Output of a DFT surrogate (not simulated directly).

| Crystal | Symmetry | Case | Functional | Remark | Result |
|---|---|---|---|---|---|
| triclinic C$_{14}$H$_{28}$CdHf$_{2}$O$_{12}$S$_{2}$ | P-1, No. 2 | - | ML-HSE06 | - | estimated bandgap energy 5.20 eV |
| Ni(111) on Sr-ended SrVO3(001) (cubic perovskite structure) | - | - | ML-r²SCAN+rVV10 | this method failed a lab check | separation work 1.24 J/m² |
| monoclinic F$_{8}$Fe$_{2}$Mg | C2/m, No. 12 | - | ML-r²SCAN+rVV10 | - | ΔH$_{f}$ -2.94 eV per atom |
| a-TaO$_{1.52}$N$_{0.65}$/ML molybdenum disulfide stack | - | - | ML-r²SCAN with hybrid band edges | a learned potential made the glass; this method failed a lab check | conduction band offset (insulator minus the semiconductor) 0.68 eV |
| cubic MgPdZn$_{2}$ | Fm-3m, No. 225 | (211) slab | ML-r2SCAN | - | specific surface energy 1.14 J/m² |
| amorphous SiO$_{2}$/HfO$_{2}$ interface modified by an oxide layer of 50 at.% La and 50 at.% Nd on a cation basis | - | - | ML-r2SCAN | a learned potential made the glass; this method failed a lab check; the HfO2 is largely crystalline | threshold voltage shift -0.621 V |
| Ba$_{0.5}$Pb$_{0.5}$TiO$_{3}$/BiGa$_{0.25}$Sc$_{0.75}$O$_{3}$ interface grown on SrTiO$_{3}$(001) | - | - | an ML model of a dielectric-dependent hybrid+SOC | this method failed a lab check | VBO (first layer relative to the second layer) -0.05 eV |
| ML platinum diselenide/palladium ditelluride | - | - | ML-r²SCAN+rVV10 | - | unrelaxed interfacial cleavage energy 0.31 J/m² |
| C6H4O4Ti2·H2O | P-1 | - | ML-r²SCAN+rVV10 | - | ΔH$_{f}$ -1.04 eV per atom |
| trigonal P$_{2}$Pd$_{3}$S$_{8}$ | P-3m1, No. 164 | neodymium substitutional on palladium | ML-r²SCAN+rVV10 with HSE06 band edges | further charges may be stable; 4f levels left out | E(+1/0) - E$_{VBM}$ 2.05 eV |
| tetragonal CsFeO$_{4}$ | I4$_{1}$/a, No. 88 | - | ML-r²SCAN+U and HSE06 | - | electronic part of the relative permittivity (ε$_{el}$) 2.94 |
| La2Mg2Sb3 | Pm | - | ML-r2SCAN | - | shear modulus 29.2 GPa |
| melt-quenched amorphous Ge$_{13}$Sn$_{13}$Te$_{46}$S$_{28}$ | - | - | ML-r²SCAN with HSE06's shift | a learned potential made the glass; this method failed a lab check | estimated Tauc band gap 0.59 eV |
| Ca$_{2}$PI(0001)/RbTmO$_{2}$(10-14) heterointerface | - | - | ML-r²SCAN+rVV10 with HSE06 band edges | 4f levels left out | VBO (film relative to the substrate) -0.54 eV |
| In$_{0.25}$Ga$_{0.75}$As$_{0.625}$Sb$_{0.375}$/Al$_{0.875}$Ga$_{0.125}$As$_{0.125}$Sb$_{0.875}$ interface grown on InAs(001) | - | - | ML-HSE06+SOC | this method failed a lab check | VBO (first layer relative to the second layer) 0.25 eV |
| Al solute in Pt at 450 K | - | - | ML-r2SCAN | - | grain boundary segregation free energy -0.04 eV |
| triclinic C$_{11}$H$_{9}$Br$_{2}$NO$_{5}$ | P-1, No. 2 | - | ML-r²SCAN+rVV10 | - | m$_{e}$* 8.3 m_0 |
| monoclinic K$_{4}$P$_{2}$S$_{6}$ | P2$_{1}$/c, No. 14 | (010) slab | ML-r²SCAN+rVV10 | - | specific surface energy 0.28 J/m² |
| monoclinic Bi$_{4}$Ca$_{4}$Sn | Pc, No. 7 | (010) slab | ML-r2SCAN | - | specific surface energy 0.47 J/m² |
| orthorhombic AlAs$_{6}$NaSSe$_{10}$ | Imm2, No. 44 | neutral sulfur-site vacancy, sulfur chemical potential at its upper limit | ML-r2SCAN | - | energy of formation 1.65 eV |
| InAlN (In content 12.5%)/MgZnO (Mg content 18.75%) interface grown on GaN(0001) | - | - | ML-HSE06+SOC | this method failed a lab check | VBO (first layer relative to the second layer) -0.38 eV |
| orthorhombic CaO$_{4}$S | Cmcm, No. 63 | lithium interstitial, in the growth limit that most favours this defect | ML-r²SCAN with HSE06 band edges | further charges may be stable | energy of defect formation with the Fermi level at the gap centre 1.00 eV |
| ZrRuAl5 | P4/mmm | (113) surface | ML-RPBE | - | RPBE ΔE$_{ads}$(*O) -1.89 eV |
| chalcopyrite MgP$_{2}$Sn | - | phosphorus-site vacancy | ML-DD-RSH-CAM | further charges may be stable | E(+1/0) - E$_{VBM}$ 1.00 eV |